None of the values below was calculated or measured; each is a machine-learned estimate of what the named method would yield. Some random noise has been added.

The ML-predicted r²SCAN data give the segregation energy (minimum dopant energy over interface sites minus its energy within the semiconductor) for a single Sc interstitial at the lanthanum hexaboride (relaxed from COD 2104747)/silicon(111) interface (remark: an idealized interface) as -1.98 eV.
The ML-predicted HSE functional places the pairing energy for neutral defects (energy cost of separating the pair) for a carbon interstitial complexed with an antimony substitutional on oxygen in α-SnO at 0.4 eV.
The ML-predicted HSE data give the association energy (neutral defects, energy released on pairing) for Ta on a lattice site next to Cl on a lattice site in germanium as 1.7 eV.
With the ML-predicted HSE functional, the binding energy of the complex (energy released on pairing) for neutral defects for a pair made of palladium on a lattice site and rhenium on a lattice site in Si works out to 0.3 eV.
Here the work of separation for the bismuth(0001)/molybdenum dioxide (-101) (tugarinovite type) interface after the addition of Cl at a dose of 3.7e14 cm^-2 (remark: not checked against measurements) is given by ML-predicted r²SCAN as 0.04 J/m².
Property: relaxed work of separation; system: sodium chloride (110) (rock salt type) coated with molybdenum(110), with F at 0.42 monolayer coverage at the boundary (remark: not checked against measurements); ML-predicted r²SCAN value: about 0.4 J/m².
Applied to the Zn_Si substitutional defect at the interface between Hf2Cu and SiGe(110) (remark: an idealized interface), ML-predicted r²SCAN gives the best-site segregation energy as -0.9 eV.
For a system consisting of Li on Si's site next to interstitial Ru in diamond cubic Si (Fd-3m), the ML-predicted HSE E_bind for neutral pair from neutral constituents (positive if bound) is 2.7 eV.
Q: What is the ML-predicted r²SCAN bulk-to-interface transfer energy (dopant energy at the best interface site minus that in the semiconductor) for S at a site normally held by Ge at the buried interface of copper-covered germanium(110) (remark: an idealized interface)? A: about -2.2 eV.
Entry for ruthenium aluminide (110) deposited over 13.7 atoms of O per square nanometre on sodium chloride (110) (rock salt type) (remark: this method failed a lab check: a work of adhesion's change between two substrates): ML-predicted r²SCAN+rVV10 relaxed work of separation = about 0.7 J/m².
ML-predicted r²SCAN+rVV10 puts the work of separation for molybdenum(110) bonded to N-ended ditantalum nitride (11-21) (ε-Fe2N type) with 5.9e14 atoms/cm² of H in between (remark: this method has passed no lab check, and failed one on pairs that react) at about 2.9 J/m².
The ML-predicted r²SCAN number for the segregation energy (final minus initial energy as the dopant leaves the semiconductor interior for the best interface site) of an interstitial Ag atom at the junction of ditantalum boride and silicon(110) (remark: an idealized interface) is -2.1 eV.
If ML-predicted r²SCAN is used for an interstitial Ti atom at the interface of a-Ti0.8B0.2O1.63N0.18 on SiGe(001) (remark: an idealized interface; a learned potential made the glass), the resulting segregation energy is -3.2 eV.
When an interface between niobium-germanium and germanium(111) containing an interstitial O atom (remark: an idealized interface) is treated with ML-predicted r²SCAN, the interface segregation energy (lowest-energy interface site minus semiconductor bulk site) is -1.1 eV.
In this work, the work of separation for the tantalum(110)-on-Sr-ended strontium hafnate (101) (orthorhombic perovskite type) interface carrying 6.0 Si atoms per square nanometre (remark: not checked against measurements) at the ML-predicted r²SCAN level is 1.37 J/m².
Note that the ML-predicted HSE Eb for neutral defects (energy cost of separating the pair) for a defect pair of W replacing Ge and the Ni interstitial in zinc blende Si0.5Ge0.5 (F-43m, cubic, alloy in an ordered configuration) is about 2.10 eV.
